- rhombohedral SrTa2Cu3Te2Ir4 [R3m]: ML-PBEsol electrical resistivity at 300 K 94 micro-ohm cm
- orthorhombic Sc2CoSn6 [Cmmm]: ML-r2SCAN electrical resistivity at 300 K 22.3 micro-ohm cm
- Ag3GeIn [P-1]: ML-r2SCAN electrical resistivity at 300 K 19.2 micro-ohm cm
- tetragonal FeHf4C5 [I4/m]: ML-r2SCAN electrical resistivity at 300 K 35.0 micro-ohm cm
- tetragonal ScTiGe [I4/mmm]: ML-r2SCAN electrical resistivity at 300 K 60 micro-ohm cm
- WPd6Pt [Amm2]: ML-r2SCAN electrical resistivity at 300 K 26.9 micro-ohm cm
- hexagonal HfNiSe [P-62c]: ML-r2SCAN electrical resistivity at 300 K 107 micro-ohm cm
- monoclinic TiV6Mn2 [C2/m]: ML-r2SCAN electrical resistivity at 300 K 32.1 micro-ohm cm
- tetragonal TbB2 (terbium diboride) [I4_1/amd]: ML-r2SCAN electrical resistivity at 300 K 22.9 micro-ohm cm
- tetragonal Mn3C2 [P4/mbm]: ML-PBEsol electrical resistivity at 300 K 60 micro-ohm cm
- Rb5As4Te [I4/m]: ML-r2SCAN electrical resistivity at 300 K 113 micro-ohm cm
- monoclinic ThPtC2 [C2/m]: ML-r2SCAN electrical resistivity at 300 K 35.1 micro-ohm cm
- orthorhombic Pr2Cu2H3 [Cmcm]: ML-r2SCAN electrical resistivity at 300 K 52 micro-ohm cm
- orthorhombic InSn2Bi [Pmmn]: ML-r2SCAN electrical resistivity at 300 K 18.8 micro-ohm cm
- hexagonal LaO5 [P6/mmm]: ML-r2SCAN electrical resistivity at 300 K 81 micro-ohm cm
- La3FeIn [Pm-3m]: ML-r2SCAN electrical resistivity at 300 K 90 micro-ohm cm
- BaCu [P3m1]: ML-r2SCAN electrical resistivity at 300 K 33.2 micro-ohm cm
- orthorhombic Fe5Ni3Te5Ru3 [Pmn2_1]: ML-r2SCAN electrical resistivity at 300 K 102 micro-ohm cm
- La2Cu6Ni5Po3Sb2 [R-3m]: ML-r2SCAN electrical resistivity at 300 K 39.8 micro-ohm cm
- Hf3CSe3 [P21/m]: ML-r2SCAN electrical resistivity at 300 K 62 micro-ohm cm
- tetragonal ZrSiSb2 [I4cm]: ML-r2SCAN electrical resistivity at 300 K 28.7 micro-ohm cm
- tetragonal SrPt2Al2 [P4/nmm]: ML-PBEsol with spin–orbit coupling electrical resistivity at 300 K 32.9 micro-ohm cm
- triclinic SmZnSn [P1]: ML-r2SCAN electrical resistivity at 300 K 55 micro-ohm cm
- tetragonal Sr3Zr2Ta [I4/mcm]: ML-PBEsol with spin–orbit coupling electrical resistivity at 300 K 86 micro-ohm cm